Estimates for ideal, clean interfaces

1. rhombohedral MoB2(01-12) on trigonal Ho2O2Se(01-11): ML-predicted r2SCAN+rVV10 (remark: this method failed a lab check: work of separation) work of separation 1.59 J/m²
2. cubic Cu3Au(111) on monoclinic HfS3(001): ML-predicted r2SCAN+rVV10 (remark: this method failed a lab check: work of separation) work of separation 0.7 J/m²
3. hexagonal Zr3Al3C5(0001) on cubic RuAl(110): ML-predicted r2SCAN+rVV10 work of separation 3.45 J/m²
4. Pnna GeAsSe(001) on Fm-3m Ar(100): ML-predicted r2SCAN+rVV10 work of separation 0.16 J/m²
5. cubic CoSi2(110) on cubic NaCl(110): ML-predicted r2SCAN+rVV10 (remark: this method failed a lab check: work of separation) work of separation 0.59 J/m²
6. orthorhombic PtSi(011) on tetragonal MoO2(100): ML-predicted r2SCAN+rVV10 work of separation 1.4 J/m²
7. P42/mnm V8N(110) on F-43m GaN(110): ML-predicted r2SCAN+rVV10 (remark: this method failed a lab check: work of separation) work of separation 3.29 J/m²
8. hexagonal Be(10-10) on cubic Mg2Sn(110): ML-predicted r2SCAN+rVV10 (remark: this method failed a lab check: work of separation) work of separation 1.63 J/m²
9. Pm-3m ZrRu(110) on I-42d CuInSe2(110): ML-predicted r2SCAN+rVV10 (remark: this method failed a lab check: work of separation) work of separation 2.35 J/m²
10. fcc Pt(100) on η′-Cu6Sn5(001): ML-predicted r2SCAN+rVV10 work of separation 3.71 J/m²
11. monoclinic MoO2(10-1) on tetragonal V3B2(100): ML-predicted r2SCAN+rVV10 work of separation 3.43 J/m²
12. CsCl-type YbIn(111) on cubic ZrRu(100): ML-predicted r2SCAN+rVV10 work of separation 3.53 J/m²
13. tetragonal TiGa3(101) on tetragonal TiAl3(101): ML-predicted r2SCAN+rVV10 work of separation 4 J/m²